Sr3Al2N4 (No. 15), (010) slab, from the bulk band edges; ML-HSE06; ionization energy: 2.55 eV
ScAl2F9 (P-3m1), (0001) surface, from the bulk band edges; ML-HSE06; ionization energy: 12.06 eV
BaHfWO6 (No. 43), (111) slab, from the bulk band edges; ML-r²SCAN; ionization energy: 6.90 eV
AsSbO5 (C2/c), (100) surface, from the bulk band edges; ML-HSE06; ionization energy: 9.85 eV
Sr3VFeNi4O14 (No. 15), (201) slab, from the bulk band edges; ML-r²SCAN+U; ionization energy: 5.49 eV
GeV2F12 (No. 4), (001) slab, from the bulk band edges; ML-HSE06; ionization energy: 10.73 eV
Rb6Zr2O7 (No. 71), (001) slab, from the bulk band edges; ML-HSE06; ionization energy: 3.48 eV
BaVSe4 (No. 7), (010) slab, from the bulk band edges; ML-HSE06; ionization energy: 5.39 eV